Estimates for ideal, clean interfaces

formula  theory  remark  work of separation [J/m²]
indium(101)/Co-terminated FeSi-type cobalt monosilicide (111) interface  surrogate r2SCAN+rVV10  this method has passed no lab check, and failed one on pairs that react  2
bismuth metasilicate (100) (Cmc21) with a silicon(100) (Fd-3m) overlayer  surrogate r2SCAN+rVV10  -  3.12
NdZn(111) (Pm-3m) with a LaPd3(111) (Pm-3m) overlayer  surrogate r2SCAN+rVV10  -  2.51
niobium triselenide (001) (P21/m) with a chromium(110) (Im-3m) overlayer  surrogate r2SCAN+rVV10  -  2.47
In(101) on ZnF2(110) (rutile structure)  surrogate r2SCAN+rVV10  this method failed a lab check: a work of adhesion's change between two substrates  0.52
tetrapalladium sulfide (110) (P-421c) with a platinum silicide (011) (Pnma) overlayer  surrogate r2SCAN+rVV10  -  3.83
hafnium(0001)/Sn-terminated 211 MAX-type zirconium tin carbide (0001) interface  surrogate r2SCAN+rVV10  this method has passed no lab check, and failed one on pairs that react  3.54
calcium stannate (10-14) (R-3) with an yttrium scandate (100) (Pnma) overlayer  surrogate r2SCAN+rVV10  -  2.31
vanadium(100) (Im-3m) with a titanium silicon carbide (10-12) (P63/mmc) overlayer  surrogate r2SCAN+rVV10  -  4.6
Pm-3m Ca3SnO(110) on F-43m CdS(110)  surrogate r2SCAN+rVV10  -  1.26
boron phosphide (100) (F-43m) with a niobium nitride (100) (Fm-3m) overlayer  surrogate r2SCAN+rVV10  this method failed a lab check: work of separation  3.13
zinc rhodium oxide (110) (Fd-3m) with a boron subphosphide (10-11) (R-3m) overlayer  surrogate r2SCAN+rVV10  -  3.51
NbRu(110) (P4/mmm) with an aluminum(111) (Fm-3m) overlayer  surrogate r2SCAN+rVV10  -  3.93
thorium mononitride (110) (Fm-3m) with a lanthanum tristannide (100) (Pm-3m) overlayer  surrogate r2SCAN+rVV10  -  1.85
P3221 SiO2(10-11) on Pm-3m SrZrO3(110)  surrogate r2SCAN+rVV10  -  2.37
Pm-3m Pd3Sn(110) on P4/nmm PrOI(001)  surrogate r2SCAN+rVV10  this method failed a lab check: work of separation  0.62